Surrogate-model predictions

The vacancy-Mn pair (V_N–Mn_Al) in w-AlN was studied in ML-predicted HSE06 (remark: shallow levels aren't counted), where its charge-state transition level (+3/+2) referenced to the VBM equals 0.49 eV. The vacancy-Y pair (V_Zn–Y_Ga) in ZnGaInO4 (space group P2/m) (ordered arrangement of the alloy atoms) was studied in ML-HSE06 (remark: shallow levels aren't counted), where its charge-state transition level (+1/-2) referenced to the VBM equals 1.26 eV. The H-Ni pair (H_i–Ni_B) in hexagonal BN was studied in ML-predicted HSE06 (remark: shallow levels aren't counted), where its charge-state transition level (-1/-2) referenced to the VBM equals 4.25 eV. The Co-Pd pair (Co_i–Pd_Si) in diamond cubic Si was studied in surrogate HSE06 (remark: shallow levels aren't counted), where its charge-state transition level (+1/0) referenced to the VBM equals 0.48 eV. The Se-F pair (Se_O–F_O) in cubic In2O3 was studied in ML-estimated HSE06 (remark: shallow levels aren't counted), where its charge-state transition level (+3/+1) referenced to the VBM equals 1 eV. The Si-La pair (Si_Ca–La_Ca) in fluorite CaF2 was studied in ML-HSE06 (remark: shallow levels aren't counted), where its charge-state transition level (+1/-1) referenced to the VBM equals 8.02 eV. Li on W's site next to a vacancy of W in 2H-WS2 (space group P63/mmc) was studied in ML-estimated HSE06 (remark: shallow levels aren't counted), where its charge-state transition level (0/-1) referenced to the VBM equals 0.18 eV. Within surrogate HSE06, the Ca-C pair (Ca_Al–C_Al) in theta-Al2O3 (remark: shallow levels aren't counted) is found to have a charge-state transition level (-2/-3) referenced to the VBM of 6.49 eV.